{"compound": "BaGeF6", "space_group": "R-3", "system": "interstitial F", "method": "ML-HSE06", "remark": "further charges may be stable", "transition level above valence band (+1/0) [eV]": 1.25}
{"compound": "germanium dioxide", "space_group": "Pbcn, no. 60", "system": "C atom occupying an O lattice site (CO)", "method": "ML-r2SCAN with HSE06 band edges", "remark": "further charges may be stable", "transition level above valence band (+1/0) [eV]": 2.30}
{"compound": "GaScF6", "space_group": "R-3", "system": "interstitial F", "method": "ML-HSE06", "remark": "further charges may be stable", "transition level above valence band (+1/0) [eV]": 1.16}
{"compound": "Ag2GaBSe4", "space_group": "I-4", "system": "Si on B's site", "method": "ML-HSE06", "remark": "further charges may be stable", "transition level above valence band (+1/0) [eV]": 1.87}
{"compound": "Cu2CdSiTeSe3", "space_group": "Cm, no. 8", "system": "Br atom occupying a Te lattice site (BrTe)", "method": "ML-r2SCAN with HSE06 band edges", "remark": "further charges may be stable", "transition level above valence band (+1/0) [eV]": 1.32}
{"compound": "TlBi11O6F24", "space_group": "P1, no. 1", "system": "Bi vacancy (VBi)", "method": "ML-r2SCAN+rVV10 with HSE06 band edges", "remark": "further charges may be stable", "transition level above valence band (+1/0) [eV]": 1.28}
{"compound": "MgZrN2", "space_group": "R-3m, no. 166", "system": "interstitial H (H_{i})", "method": "ML-HSE06", "remark": "further charges may be stable", "transition level above valence band (+1/0) [eV]": 2.03}
{"compound": "BiVO4", "space_group": "I41/amd", "system": "Mo on V's site", "method": "ML-r2SCAN with HSE06 band edges", "remark": "further charges may be stable", "transition level above valence band (+1/0) [eV]": 3.07}